# Output of a DFT surrogate for real and hypothetical materials

Calculations on BaSr4Y2 in C2/m with ML-DFT (r2SCAN) yield a predicted band gap of 0.00 eV.
With an ML model of a dielectric-dependent hybrid with spin–orbit coupling, we obtain for the interface of lanthanum lutetium oxide with BaZr0.75Sn0.25O3 (substrate: NdScO3(001)) (remark: this method failed a lab check) a hole barrier from the first layer into the second of 0.99 eV.
With ML-hybrid DFT (HSE06), we obtain for a native Ga interstitial (Ga_i) in ordered In0.875Ga0.125P in F-43m, cubic (remark: further charges may be stable) a transition level above valence band (+1/0) of 1.45 eV.
With ML-DFT (r2SCAN), we obtain for BiHf17Ti6O48 in Cm, monoclinic a static permittivity of 29.1.